P6/mmm LaCu2(10-10) on Fd-3m Si(100)
functional: ML-r2SCAN+rVV10
remark: this method failed a lab check
work of interfacial separation: 3.03 J/m^2

Fm-3m ThP(100) on P63mc AlN(10-10)
functional: ML-r2SCAN+rVV10
remark: this method failed a lab check
work of interfacial separation: 1.56 J/m^2

HoTl(110) (Pm-3m)/Pt2B(0001) (P6_3/mmc) interface
functional: ML-r2SCAN+rVV10
remark: this method failed a lab check
work of interfacial separation: 3.54 J/m^2

MgAl2O4(110) (Fd-3m)/Y2O3(110) (Ia-3) interface
functional: ML-r2SCAN+rVV10
remark: this method failed a lab check
work of interfacial separation: 2.13 J/m^2

Ge(111) (Fd-3m)/AlGaAs2(100) (P-4m2) [zincblende (110)] interface
functional: ML-r2SCAN+rVV10
remark: this method failed a lab check
work of interfacial separation: 1.63 J/m^2

P42/mnm RuO2(110) on C2/c CaGa4O7(20-1)
functional: ML-r2SCAN+rVV10
remark: this method failed a lab check
work of interfacial separation: 1.33 J/m^2

FeNi(101) (P4/mmm)/Mo(110) (Im-3m) interface, lattice match 3
functional: ML-r2SCAN+rVV10
remark: this method failed a lab check
work of interfacial separation: 5.02 J/m^2

AlP(110) (F-43m)/W2B(101) (I4/mcm) interface
functional: ML-r2SCAN+rVV10
remark: this method failed a lab check
work of interfacial separation: 2.98 J/m^2

Pnma TcP3(100) on P63/mmc WS2(0001)
functional: ML-r2SCAN+rVV10
remark: this method failed a lab check
work of interfacial separation: 0.39 J/m^2

Ar(111) (Fm-3m)/Co2FeGa(100) (Fm-3m) interface, lattice match 4
functional: ML-r2SCAN+rVV10
remark: this method failed a lab check
work of interfacial separation: 0.22 J/m^2

Pm-3m NbO(100) on I4/mcm Ni2B(101), fit 3
functional: ML-r2SCAN+rVV10
remark: this method failed a lab check
work of interfacial separation: 4.56 J/m^2

Pr2O2S(0001) (P-3m1)/BaSnO3(110) (Pm-3m) interface
functional: ML-r2SCAN+rVV10
remark: this method failed a lab check
work of interfacial separation: 1.42 J/m^2